# Values estimated by a neural network for possibly hypothetical materials (not first-principles results)

We ran ML-r2SCAN+rVV10 on ReAgCl6 [R-3] and found that its ΔHf is -0.81 eV per atom.